Approximate values from a learned model for materials that may not exist

Formula  Space group  System  Theory  Remark  Result
CrV$_2$Ca$_2$Ba$_5$P$_2$O$_7$  P6$_3$/m, No. 176  -  ML-HSE06  -  predicted least direct gap 1.45 eV
CaBaSi  Pnma, No. 62  at 300 K  ML-r²SCAN  -  tunnelling percent of conductivity 6.1
CaTiPt2  P4/mmm  -  ML-r²SCAN  -  density 10.7 g/cm³
Na$_2$La$_3$Ge$_4$Pd$_2$  Cmmm, No. 65  -  ML-r²SCAN  -  resistivity times mean free path along best axis 20.8 ×10⁻¹⁶ Ω m²
CdCuAgSiTe$_4$  I$\bar{4}$, No. 82  $\mathrm{Pd_{Cu}}$ defect  ML-r2SCAN+rVV10 with HSE06 band edges  further charges may be stable  transition level below conduction band (+1/0) 0.92 eV
RuFeTaSi  F$\bar{4}$3m, No. 216  -  ML-r²SCAN  -  vibrational free energy (50 K) 38.6 meV/atom
Y$_2$Se$_2$O  Immm, No. 71  -  ML-r2SCAN+rVV10 shifted to the HSE06 gap  -  birefringence at long wavelengths 0.207
NdCsS$_2$  R$\bar{3}$m, No. 166  -  ML-r2SCAN+rVV10 shifted to the HSE06 gap  -  refractive index at 589 nm 2.28